Surrogate-model predictions

With ML-HSE06, we obtain for the Re-Al pair (Re_Hf–Al_Hf) in monoclinic HfO₂ an E_bind (energy cost of separating the pair) for Al_Hf⁻ + Re_Hf²⁻ -> (Al_Hf-Re_Hf)³⁻ of -0.22 eV.